Estimated by a model fitted to DFT

Formula  Symmetry  Case  Functional  Remark  Result
aluminium arsenide  -  diffusion of the N_As-Va_As complex, q=+1  estimated r2SCAN  -  migration barrier 2.68 eV
cubic diindium trioxide  -  iron-for-indium substitution next to a nitrogen-for-oxygen substitution (Fe_In–N_O)  surrogate HSE06  shallow levels aren't counted  (3+/4+) defect level above the top of the valence band 0.84 eV
ceria (CeO2)  Fm-3m  Sr on Ce's site next to interstitial Be  ML-HSE06  -  binding energy (isolated defects minus complex) for (Sr_Ce–Be_i)²⁺ formed from Sr_Ce⁰ + Be_i²⁺ 0.45 eV
cadmium(II) telluride  -  diffusion of the Mn_Cd-Va_Cd complex, q=-1  estimated HSE06  -  migration barrier 1.48 eV
tetragonal SrTiO3  I4/mcm  interstitial H next to interstitial Mn  ML-estimated HSE06  -  binding energy (isolated defects minus complex) for neutral defects 0.09 eV
monoclinic hafnium(IV) oxide  -  diffusion of the Be_Hf-Va_Hf complex, q=-6  ML-predicted HSE06  -  migration barrier 1.95 eV
m-zirconium(IV) oxide  -  germanium-for-zirconium substitution next to a manganese-for-zirconium substitution (Ge_Zr–Mn_Zr)  estimated HSE06  shallow levels aren't counted  (2+/3+) defect level above the top of the valence band 0.33 eV
rhombohedral lanthanum aluminium oxide  -  platinum interstitial migration, q=0  ML-predicted HSE06  -  migration barrier 1.5 eV